{"compound": "Sm2BiO2", "space_group": "I4/mmm", "method": "ML-PBEsol", "remark": "4f levels left out", "predicted energy band gap [eV]": 0.00}
{"compound": "PtSi/CdTe(110) stack", "method": "ML-r2SCAN", "interfacial energy per unit area (γ_int) [J m⁻²]": 0.78}
{"compound": "P-6m2 TaN(10-11) on P63/mmc Cr2AlC(0001)", "method": "ML-r2SCAN+rVV10", "remark": "this method failed a lab check", "work of interfacial separation [J m⁻²]": 5.04}
{"compound": "ZnV3O8", "space_group": "Iba2", "system": "V and Zn on each other's sites, charge: 0", "method": "ML-r2SCAN+U", "site-exchange energy for two neighboring atoms [eV]": 0.22}